Machine-learning estimates, not calculations

When Mg on Sn's site next to Ta on Sn's site in alpha-SnO (space group P4/nmm) is calculated with estimated HSE06 hybrid DFT, the E_bind (Fermi level in the middle of the gap, positive means attraction) is 0.3 eV.

When a C substitutional on O adjacent to a C interstitial in wurtzite BeO is calculated with ML-predicted HSE06 hybrid DFT, the E_bind ((C_O–Cᵢ)⁺ from C_O⁰ + Cᵢ⁺, positive means attraction) is 5.24 eV.

We ran surrogate HSE06 hybrid DFT on the Te–vacancy pair in Ge and found that its E_bind ((Te_Ge–Vac_Ge)⁰ from Te_Ge²⁺ + Vac_Ge²⁻, positive means attraction) is 2.06 eV.

When an As substitutional on B adjacent to a Nb substitutional on B in h-BN is calculated with ML-estimated HSE06 hybrid DFT, the E_bind ((As_B–Nb_B)³⁺ from As_B²⁺ + Nb_B⁺, positive means attraction) is -1.09 eV.

When a vacancy of N next to interstitial Be in wurtzite GaN (space group P63mc) is calculated with ML-HSE06 hybrid DFT, the E_bind ((Vac_N–Beᵢ)³⁺ from Vac_N⁺ + Beᵢ²⁺, positive means attraction) is -0.49 eV.

We ran ML-HSE06 hybrid DFT on a Ge substitutional on Y adjacent to a Ti substitutional on Y in cubic Y₂O₃ (space group Ia3̄) and found that its E_bind ((Ge_Y–Ti_Y)⁻ from Ge_Y⁻ + Ti_Y⁰, positive means attraction) is 0.38 eV.

We ran ML-estimated HSE06 hybrid DFT on a W substitutional on Hf adjacent to a native O interstitial in orthorhombic HfO₂ (space group Pca2₁) and found that its E_bind ((W_Hf–Oᵢ)⁸⁻ from W_Hf⁶⁻ + Oᵢ²⁻, positive means attraction) is -0.18 eV.

We ran ML-HSE06 hybrid DFT on a La substitutional on Al adjacent to a Cr interstitial in θ-Al₂O₃ (space group C2/m) and found that its E_bind ((La_Al–Crᵢ)³⁺ from La_Al⁰ + Crᵢ³⁺, positive means attraction) is 0.32 eV.